ML estimates:

1. RbSc₂Te (Cmcm): ML-DFT (r2SCAN) interband ε_2 at 2 eV 7
2. Ru₂CoHf (Fm3̄m): ML-DFT (r2SCAN) interband ε_2 at 2 eV 27
3. PtNi₂Ta₂ (I4/mmm): ML-DFT (r2SCAN) interband ε_2 at 2 eV 19
4. Cu₄MgSr (F4̄3m): ML-DFT (r2SCAN) interband ε_2 at 2 eV 10
5. Ni₃Mg₂Sc₃ (P6₃/mcm): ML-DFT (r2SCAN) interband ε_2 at 2 eV 17
6. GaTa₄B (P4/nbm): ML-DFT (r2SCAN) interband ε_2 at 2 eV 23
7. Pt₂₈Sc₃Y₈ (I4/mcm): ML-DFT (r2SCAN) interband ε_2 at 2 eV 24
8. RhRu₃Pd₂₄TiZr₃ (P4/mmm): ML-DFT (r2SCAN) interband ε_2 at 2 eV 32
9. titanium monotelluride (TiTe) (I4₁md): ML-DFT (r2SCAN) interband ε_2 at 2 eV 13
10. In₄PdNiSr₂ (Amm2): ML-DFT (r2SCAN) interband ε_2 at 2 eV 15
11. Sb₄Se₃ (P4₂/mnm): ML-r²SCAN+rVV10 interband ε_2 at 2 eV 30
12. Cu₂Rh (Cm): ML-DFT (r2SCAN) interband ε_2 at 2 eV 24
13. Mg4Mn3InPt6 (Pm): ML-DFT (r2SCAN) interband ε_2 at 2 eV 17
14. NbGe (Cmcm): ML-DFT (r2SCAN) interband ε_2 at 2 eV 22
15. Ta₄Zr₃Sc₄C₈ (C2/m): ML-DFT (r2SCAN) interband ε_2 at 2 eV 13
16. CaMgSb₄Zn₂ (R3̄m): ML-DFT (r2SCAN) interband ε_2 at 2 eV 9